These calculated values have been blurred a little, so none is exact

compound & system & method & binding energy (positive if they attract) (between neutral defects) [eV] \\
\hline
ferroelectric orthorhombic HfO2 & hydrogen interstitial neighboring nitrogen replacing oxygen (H_i–N_O) & approximate HSE & 4.61 \\